* cubic aluminum arsenide (110) deposited on tetragonal HgCdTe<sub>2</sub>(001) [zincblende (100)]: ML-r²SCAN+rVV10 (remark: this method failed a lab check) work per unit area to separate the interface into two free surfaces 0.32 J m⁻²
* tetragonal Ag<sub>2</sub>BaGeS<sub>4</sub>(001)/cubic aluminum phosphide (110) stack: ML-r²SCAN+rVV10 with HSE06 band edges VBO (Ag<sub>2</sub>BaGeS<sub>4</sub> relative to AlP) 0.43 eV
* Sn (tin) (space group I4<sub>1</sub>/amd), isolated Te solute atom: ML-r2SCAN solution energy referenced to the solute's elemental chemical potential -0.13 eV
* titanium carbide/silicon(110): ML-r²SCAN with HSE06 band edges (remark: this method failed a lab check) Schottky barrier to the conduction band 0.40 eV